Estimates for ideal, clean interfaces

R-3m CdCl2(0001)/F-43m ZnSe(111)A was studied in surrogate r2SCAN+rVV10, where its work of interfacial separation equals 0.3 J m-2.
Cu(111) on Zr-ended SrZrO3(010) (orthorhombic perovskite structure) was studied in surrogate r2SCAN+rVV10 (remark: this method failed a lab check: a work of adhesion's change between two substrates), where its work of separation (WoS) equals 1.2 J m-2.